Estimated by a model fitted to DFT

| crystal | functional | remark | W_sep [J m⁻²] |
|---|---|---|---|
| tetragonal Ti5Te4 (110)/cubic Li2O (111) | ML-estimated r2SCAN+rVV10 | this method failed a lab check: work of separation | 0.29 |
| P42/mnm TaO2(110) on Cmcm NaAlF4(010) | ML-estimated r2SCAN+rVV10 | this method failed a lab check: work of separation | 0.43 |
| Fm-3m La(111) on F-43m YNiBi(110) | ML-estimated r2SCAN+rVV10 | this method failed a lab check: work of separation | 2.03 |
| hexagonal Lu (0001)/rhombohedral KBrO3 (11-20) | ML-estimated r2SCAN+rVV10 | this method failed a lab check: work of separation | 8.55 |